{"formula": "Hf₃Ru", "sg": "Immm", "xc": "ML-DFT (r2SCAN)", "imaginary permittivity ε″ at 633 nm": 23.1}
{"formula": "Cu₈La₂RhSn₇Ti₆", "sg": "Cm", "xc": "ML-DFT (r2SCAN)", "imaginary permittivity ε″ at 633 nm": 22.2}